- monoclinic Ba2TaN3 (space group C2/c), substitutional selenium on the nitrogen site: ML-DD-RSH-CAM (remark: further charges may be stable) (1+/0) defect level above the top of the valence band 2.77 eV
- Rh(111) on ZrO2(001) (baddeleyite structure): ML-r²SCAN+rVV10 with HSE06 band edges φ_Bn 1.75 eV
- monolayer ZrSe2 on Bi(01-12): ML-r²SCAN+rVV10 energy per unit area to separate the interface into unrelaxed slabs 0.37 J/m2
- rhombohedral Y3ScO6 (space group R-3), scandium interstitial: ML-r²SCAN with HSE06 band edges (remark: further charges may be stable) acceptor ionization energy (0/1-) 5.68 eV
- hexagonal Rb3Ca3GaP4 (space group P63mc), T/K = 300: ML-r²SCAN isotopically pure κ_ph 1.16 W m-1 K-1
- GaAs1−xSbx (x = 0.375)–AlxGa1−xAs (x = 0.0625) heterointerface, coherently strained to (001)-oriented AlAs: ML-HSE06 + spin-orbit coupling (remark: this method failed a lab check) barrier height for holes going from GaAs0.625Sb0.375 to Al0.0625Ga0.9375As 0.57 eV
- trigonal KZr2Ni2SnSb2 (space group P3m1): ML-r²SCAN incompressibility 62 GPa
- cubic MgBe3Se4 (space group P-43m), (110) facet: ML-r²SCAN H2O adsorption energy (r2SCAN) -1.20 eV
- hexagonal In3ZrC2SbHF (space group P63mc): ML-r²SCAN enthalpy of formation -0.55 eV atom⁻¹
- trigonal LaTiTaO6 (space group P312), (0001) facet, from the bulk band edges: ML-HSE06 valence band maximum below the vacuum level 5.69 eV
- orthorhombic Nb14Cr3Si3C10 (space group Pmmm): ML-r²SCAN incompressibility 227 GPa
- amorphous Hf86Ni14 oxynitride with 44% N: ML-r²SCAN+rVV10 (remark: a learned potential made the glass) formation energy -2.64 eV atom⁻¹
- hexagonal V3BSb (space group P63/m), (0001) facet: ML-r²SCAN work function Φ 4.19 eV
- Bi/ZnS(110) metal-semiconductor junction: ML-r²SCAN interfacial energy γ 0.71 J/m2
- trigonal TlCu3O2 (space group P-3m1): ML-HSE06 high-frequency dielectric constant 5.84
- tetragonal Be2PbGeSi4 (space group I-4): ML-r²SCAN predicted E_g 0.06 eV
- RuAl(110) bonded to Pb-terminated PbTiO3(100): ML-r²SCAN+rVV10 (remark: this method failed a lab check) work of separation W_sep 1.05 J/m2
- cubic Zr2CoNi (space group Fm-3m): ML-r²SCAN predicted E_g 0.00 eV
- rhombohedral LiCoN2 (space group R-3m), neutral vacancy on the lithium sublattice, Li-rich: ML-r²SCAN E_f 2.13 eV
- orthorhombic ZrGa2 (space group Cmmm), (001) facet: ML-r²SCAN specific surface energy 1.47 J/m2
- CdS1−xSex (x = 0.8125)–InxAl1−xAs (x = 0.8125) heterointerface, coherently strained to (001)-oriented InP: ML-HSE06 + spin-orbit coupling (remark: this method failed a lab check) barrier height for holes going from CdS0.1875Se0.8125 to In0.8125Al0.1875As -0.80 eV
- Si1−xGex (x = 0.0625)–In0.0625Al0.9375As0.3125P0.6875 heterointerface, coherently strained to (001)-oriented Si0.75Ge0.25: ML-HSE06 + spin-orbit coupling (remark: this method failed a lab check) barrier height for electrons going from Si0.9375Ge0.0625 to In0.0625Al0.9375As0.3125P0.6875 0.18 eV
- monoclinic Ga4TiO8 (space group C2/m), Ga/Ti site exchange, charge: 0: ML-r²SCAN antisite pair formation energy (nearby sites) 0.25 eV
- tetragonal KSr2V4Si2N11 (space group P4bm): ML-r²SCAN average linear thermal expansion coefficient at 300 K 4.7 ppm/°C